Machine-learning estimates, not calculations

Formula; Functional; Work of separation [J/m²]
cubic PtSn₂(111) on top of cubic Al(110); estimated r2SCAN+rVV10; 1.49
tetragonal BiOCl(001) on top of orthorhombic GdGaO₃(001); estimated r2SCAN+rVV10; 0.56
Pnnm Pd2B(010) on I41md TaAs(001); estimated r2SCAN+rVV10; 3.77
hexagonal MgB₂(101̄0) on top of cubic Ta(110); estimated r2SCAN+rVV10; 5.72